This document contains no calculations or measurements, only machine-learned estimates of what each named method would give. Some random noise has been added.

For the interface between La(001) and B-terminated TiB2(0001) containing a sheet density of 8.4e14 Al atoms per cm² (remark: not checked against measurements), estimated r2SCAN meta-GGA gives the relaxed film-substrate work of separation as 3.4 J/m^2.
Method: estimated r2SCAN+rVV10; property: work of separation after relaxation; structure: Mg(0001) on NbC(001) with 7.3e14 Cl atoms per square centimetre where the two meet (remark: this method has passed no lab check, and failed one on pairs that react); value: 0.68 J/m^2.
Estimated r2SCAN meta-GGA relaxed work of separation for an interface holding 10.2 S atoms per square nanometre between NiAl(110) and CoSi2(111) (remark: not checked against measurements): 0.7 J/m^2.
Using estimated r2SCAN meta-GGA, we find that the work of separation for an overlayer of Sn(100) on AlF3(01-12) with 1/2 ML of B at the buried interface (remark: not checked against measurements) is about 0.0 J/m^2.
The estimated r2SCAN meta-GGA value of the work of separation (relaxed separated slabs minus the joined interface, per unit area, with the impurity on its preferred side) for the Os(0001)/YF3(001) stack with S at an areal density of 12.6 nm^-2 between the layers (remark: not checked against measurements) is 0.1 J/m^2.
The predicted relaxed separation work for Y(0001)/Ta-terminated Ta2B(001) with S at a dose of 3.7e14 cm^-2 between film and substrate (remark: this method has passed no lab check, and failed one on pairs that react), using estimated r2SCAN+rVV10, is about 2.44 J/m^2.
Next is Ag(111) on MoB(110) with 5.4 atoms of C per square nanometre trapped beneath the film (remark: this method has passed no lab check, and failed one on pairs that react), where estimated r2SCAN+rVV10 puts the interfacial work of separation (both surfaces relaxed, impurity retained by the one that binds it more strongly) at 1.7 J/m^2.
Using estimated r2SCAN meta-GGA, we find that the relaxed work of separation for the Ag(111)/InTaO4(010) interface after the addition of 4.7e14 atoms/cm² of N (remark: not checked against measurements) is 0.1 J/m^2.
With exchange and correlation described by estimated r2SCAN+rVV10, the work of separation (relaxed separated slabs minus the joined interface, per unit area, with the impurity on its preferred side) for the Nb(110)/polar orthorhombic hafnia-structured ZrO2(100) interface with a sheet density of 1.0e15 N atoms per cm² (remark: this method failed a lab check: a work of adhesion's change between two substrates) is about 2.5 J/m^2.
The relaxed adhesion energy (work per area to split the interface, minimized over which surface keeps the impurity) obtained with estimated r2SCAN meta-GGA for an interface holding 1.1e15 atoms/cm² of C between Al3Sc(111) and TiSi(001) (remark: not checked against measurements) is 2.2 J/m^2.
In this work, the work of separation (relaxed separated slabs minus the joined interface, per unit area, with the impurity on its preferred side) for the Ag(111)/Ca-terminated CaTiO3(010) boundary decorated with C at 6.9 atoms per nm² (remark: this method failed a lab check: a work of adhesion's change between two substrates) at the estimated r2SCAN+rVV10 level is 0.8 J/m^2.
Density functional theory with estimated r2SCAN+rVV10 puts the work of separation after relaxation for Ir(111)/SrF2(110) with 1/2 ML of Mn between film and substrate (remark: this method failed a lab check: a work of adhesion's change between two substrates) at about 1.2 J/m^2.
